Estimates, from a fitted model

Columns: ML-estimated minimum direct gap [eV]; ML-estimated bulk modulus K [GPa]
RhHoO3 is 1.9, 200
Ge0.4Sn0.6S is 1.4, 38.4
TmLa3Li2O7 is 5.2, 110
Sm0.43Bi1.57S3 is 1.4, 49.4
GeS0.2Se0.8 is 1.3, 37.4
TiNa2O3 is 5.0, 65
MgCsAsS4 is 3.1, 18.2
ZnMn2SiSe2S3 is 2.6, 54